Estimates for ideal, clean interfaces

compound; functional; remark; interfacial work of separation [J m⁻²]
cubic ScPtSb(110)/orthorhombic LaCrO3(100) interface; surrogate r²SCAN+rVV10; -; 1.81
orthorhombic Pd3Te2(010)/orthorhombic FeB(210) interface; surrogate r²SCAN+rVV10; -; 2.18
orthorhombic CuSbS2(001)/rhombohedral RbDyO2(10-11) interface; surrogate r²SCAN+rVV10; -; 0.47
orthorhombic YSi(010)/cubic LaNi2(100) interface; surrogate r²SCAN+rVV10; -; 2.13
cubic FeCo(110)/monoclinic TaTe2(20-1) interface; surrogate r²SCAN+rVV10; -; 1.46
cubic NbC(100)/tetragonal PbF4(001) interface; surrogate r²SCAN+rVV10; this method failed a lab check: work of separation; 2.33
P6/mmm LaCu2(10-11) on P63mc GaN(11-20); surrogate r²SCAN+rVV10; this method failed a lab check: work of separation; 1.77
monoclinic NbAs2(001)/cubic BaSnO3(110) interface; surrogate r²SCAN+rVV10; this method failed a lab check: work of separation; 2.78
orthorhombic ZrSi2(010)/cubic Fe3O4(100) interface; surrogate r²SCAN+rVV10; -; 2.58
cubic ZrRh3(111)/trigonal SrMg2N2(0001) interface; surrogate r²SCAN+rVV10; this method failed a lab check: work of separation; 1.86
R-3m PtCoO2(01-12) on Cmc21 Ag2GeS3(010); surrogate r²SCAN+rVV10; this method failed a lab check: work of separation; 1.36
P63/mmc Ti2AlN(0001) on P4/nmm AgLaOS(001); surrogate r²SCAN+rVV10; this method failed a lab check: work of separation; 2.66
Fm-3m RbCl(100) on Pm-3m K3AuO(100); surrogate r²SCAN+rVV10; -; 0.23
P63/mcm Hf5Al3N(10-10) on I41/a BaWO4(001); surrogate r²SCAN+rVV10; this method failed a lab check: work of separation; 1.03
cubic YRh2(111)/orthorhombic BaPd(010) interface; surrogate r²SCAN+rVV10; -; 1.92
Zn(0001) deposited on Mo-terminated Mo2B(001); surrogate r²SCAN+rVV10; this method has passed no lab check, and failed one on pairs that react; 3.3
hexagonal Ru(0001)/rhombohedral HgIn(10-14) interface; surrogate r²SCAN+rVV10; -; 2.61
Pnma Ru2Si(010) on I-43m Pd16S7(110); surrogate r²SCAN+rVV10; -; 3.14
hexagonal LaGa2(10-11)/tetragonal WB(001) interface; surrogate r²SCAN+rVV10; -; 2.57
trigonal ThCu2P2(10-11)/rhombohedral CaPtF6(01-12) interface; surrogate r²SCAN+rVV10; -; 1.59
cubic LaNi2(111)/cubic Li2S(111) interface; surrogate r²SCAN+rVV10; this method failed a lab check: work of separation; 0.76
Im-3m Li(110) on I4/mcm Ni2B(110); surrogate r²SCAN+rVV10; -; 2.86
orthorhombic SrCaSn(001)/trigonal GeO2(10-10) interface; surrogate r²SCAN+rVV10; -; 2.55
Pm-3m NbIr3(100) on P63/mmc PdTe(10-10); surrogate r²SCAN+rVV10; -; 3.15